Estimated by a model fitted to DFT

- wurtzite AlN (P6_3mc), pair made of a Cd atom occupying an Al lattice site and a Sn atom occupying an Al lattice site: ML-HSE06 (remark: shallow levels aren't counted) donor level (+/0) above Ev 0.46 eV